Surrogate-model predictions for known or invented materials (not calculations)

amorphous Ge22Sb21Se57 was studied in ML-r2SCAN+D3 (remark: a learned potential made the glass), where its E_form equals -0.16 eV atom⁻¹.
monolayer BiOI on As(0001) was studied in ML-r2SCAN+rVV10 with HSE06 band edges (remark: this method failed a lab check), where its barrier height ΦBn equals -0.18 eV.
CsH2SI (Pmma) was studied in ML-r2SCAN+rVV10, where its formation energy from the elements equals -0.81 eV atom⁻¹.
Within ML-r2SCAN+rVV10, amorphous Si0.7B0.3O1.212N0.426 (remark: a learned potential made the glass) is found to have a modulus of elasticity of 84 GPa.
The (013) facet of Lu2ZrTiO8 (P212121) (from the bulk band edges) was studied in ML-HSE06, where its VBM depth below vacuum equals 7.56 eV.
Within ML-r2SCAN+rVV10, amorphous Al61P24Si15 oxide (remark: a learned potential made the glass) is found to have a density of 2.71 g/cc.
Within ML-r2SCAN+rVV10 with HSE06 band edges, the PbO(001) (litharge structure)/Mo(110) interface is found to have a barrier height ΦBn of 0.60 eV.
the cubic VN(100)/rhombohedral LaCuO2(01-12) interface was studied in ML-r2SCAN+rVV10 (remark: this method failed a lab check), where its work of separation per unit area equals 1.12 J/m².
PtRe2O6 (R-3m) was studied in ML-r2SCAN, where its predicted bandgap energy equals 0.00 eV.
Within ML-r2SCAN, LaIrC2 (P41) is found to have a resistivity ρ at 300 K of 91 μΩ cm.
tetragonal W5Si3(100) on cubic CoAl2O4(100), coincidence cell 2 was studied in ML-r2SCAN+rVV10 with HSE06 band edges (remark: this method failed a lab check), where its barrier height ΦBn equals 2.54 eV.
Within ML-HSE06, a Co-for-Sr substitution (CoSr) in SrSnS3 (Pnma) (remark: further charges may be stable) is found to have a donor level (+/0) above Ev of 0.37 eV.
The (100) facet of NdCo9Ti4 (I4/mcm) was studied in ML-r2SCAN, where its work function φ equals 3.74 eV.
FeCuAu (P63mc) was studied in ML-r2SCAN (remark: without LO-TO splitting), where its highest Γ-point phonon frequency equals 237 cm⁻¹.
Ba4In2O7 (P21/c) was studied in ML-r2SCAN, where its bulk modulus B0 equals 67 GPa.
Within an ML model of the study of adsorption in HSE06+D4 (starting from r2SCAN's structures), the (10-17) facet of Ni3S4 (R-3m) is found to have a ΔE_ads of N (HSE06-D4) of 1.51 eV.